These calculated values have been blurred a little, so none is exact.

Here the migration barrier in the (0 0 1) plane for Sn<sub>i</sub> migration in zinc oxide ZnO (P6<sub>3</sub>mc, no. 186, wurtzite, charge state +2) is given by approximate DFT-HSE06 as about 1.05 eV.
Turning to Te substituting for Ge or Si at the Si<sub>0.5</sub>Ge<sub>0.5</sub>/Si(001) heterointerface (1.69×10¹⁴ atoms/cm²) (remark: the alloy is an ordered stand-in), the approximate DFT-r2SCAN dopant segregation energy (interface minus Si bulk) amounts to 0.0 eV.
The migration energy barrier along the [0 0 1] direction obtained with approximate DFT-r2SCAN for Ar migration by the interstitial mechanism in SiO2 (P3221, α-quartz, charge 0) is 0.07 eV.
Within approximate DFT-HSE06, the migration energy barrier along the [0 1 0] direction for Ar<sub>i</sub> migration in indium gallium zinc oxide InGaZnO<sub>4</sub> (P2/m, no. 10, ordered crystalline, charge state 0) comes to 0.8 eV.
System: the antimony impurity occupying silicon site 1 in plane 3, surrounded by 4 Si, at an amorphous Ti<sub>0.50</sub>Si<sub>0.50</sub> contact on silicon (sample 17); functional: approximate r2SCAN (VASP, relaxed, force limit: 0.015, k points: 4, spin orbit: False); ΔE<sub>seg</sub> (bulk reference): about -0.07 eV.
The predicted migration barrier in all three dimensions for Zr<sub>i</sub> migration in Ge1 O2 (P4<sub>2</sub>/mnm, no. 136, rutile, charge state +4) (remark: In r2SCAN a form with the displaced host atom further from the guest, or the host further rearranged, lies up to 0.6 eV below the lowest compact form), using approximate DFT-HSE06, is 1.90 eV.
Estimated energy of the highest saddle point for an impurity jump for diffusion of the Ge<sub>Ga</sub>-V<sub>Ga</sub> complex in gallium nitride GaN (P6<sub>3</sub>mc, no. 186, wurtzite, charge state -2) (approximate DFT-HSE06): 2.50 eV.
In approximate r2SCAN+rVV10, the W<sub>sep</sub> associated with Fd-3m LaRh<sub>2</sub>(111)/C2/c Ta<sub>2</sub>O<sub>5</sub>(100) (remark: this method failed a lab check: work of separation) is about 1.96 J m⁻².
Question: For Ag<sub>i</sub> migration in indium gallium zinc oxide InGaZnO<sub>4</sub> (P2/m, no. 10, ordered crystalline, charge state +1), what is the migration energy barrier along the [0 1 0] direction in approximate DFT-HSE06? Answer: about 0.16 eV.
